Machine-learning estimates, not calculations

F-43m CdSe(110) on Fm-3m SnF3(110) by ML-estimated r²SCAN+rVV10 -> interfacial work of separation 0.4 J/m2
Ag₃AsS₄(010) on KLaO₂(0001) by ML-estimated r²SCAN+rVV10 -> interfacial work of separation 0.3 J/m2
Pm-3m FeCo(110) on Fm-3m Pt(111) by ML-estimated r²SCAN+rVV10 -> interfacial work of separation 4.7 J/m2
Mg₂Ge(110) on HfGeTe₄(010) by ML-estimated r²SCAN+rVV10 -> interfacial work of separation 0.5 J/m2
Pt₃Te₄(0001) on Nb₂B₃(010) by ML-estimated r²SCAN+rVV10 -> interfacial work of separation 2.3 J/m2
Rh(111) on IrF₃(0001) by ML-estimated r²SCAN+rVV10 (remark: this method failed a lab check: work of separation) -> interfacial work of separation 2.2 J/m2
SnO₂(100) on CdF₂(111) by ML-estimated r²SCAN+rVV10 -> interfacial work of separation 1.6 J/m2
Pd(111) on ZrMo₂(110) by ML-estimated r²SCAN+rVV10 -> interfacial work of separation 5.1 J/m2